We used a machine-learned model to estimate what the named method would give for every value below; these are not calculations or measurements. Some random noise has been added.

Property: work of separation; system: Co (0001)/Sr-ended SrHfO3 (101) (orthorhombic perovskite type) with N impurities at 3.8e14 cm⁻² between film and substrate (remark: this method failed a lab check: a work of adhesion's change between two substrates); ML-predicted r²SCAN+rVV10 value: 1.29 J m⁻².
Next is ZrC (110) (rock salt type) covered first with F at a coverage of 0.29 ML and then with Cu (001) (remark: not checked against measurements), where ML-predicted r²SCAN puts the relaxed separation work at about 1.5 J m⁻².
[ML-predicted r²SCAN+rVV10] The relaxed film-substrate work of separation for the Cu (001)-on-HfSiO4 (101) (zircon type) interface carrying S at a coverage of 0.83 ML (remark: this method failed a lab check: a work of adhesion's change between two substrates) is about 0.4 J m⁻².
The ML-predicted r²SCAN value of the separation energy per unit area (after relaxation, impurity kept on the side that minimizes the energy) for Sb (0001) on CoSi2 (111) (fluorite type) with 12.8 atoms/nm² of Mn trapped beneath the film (remark: not checked against measurements) is 2.3 J m⁻².
Next is the RuAl (110)/WC-ended W2C (110) (ζ-Fe2N type) junction incorporating 2.5e14 atoms/cm² of F (remark: this method has passed no lab check, and failed one on pairs that react), where ML-predicted r²SCAN+rVV10 puts the work of separation at 3.3 J m⁻².
